Approximate values from a learned model for real and hypothetical materials

When the (110) surface of Na2MgGeS4 (space group I-42m) is calculated with ML-r²SCAN+rVV10, the E_vac − E_VBM is 4.56 eV. When a rhombohedral Gd1 Li1 O2(10-14) slab (space group R-3m, no. 166) is calculated with ML-r²SCAN, the E_vac − E_VBM is 4.71 eV. When a triclinic Ag1 Ca2 O6 Sb1(0 1 0) slab (space group P-1, no. 2) is calculated with ML-r²SCAN, the E_vac − E_VBM is 6.14 eV. When the (010) surface of CaYAgSe3 (space group Cmcm) is calculated with ML-r²SCAN, the E_vac − E_VBM is 3.98 eV.